Estimates, from a fitted model

U2O3 shows an ML-estimated formation enthalpy of around -3.50 eV/atom.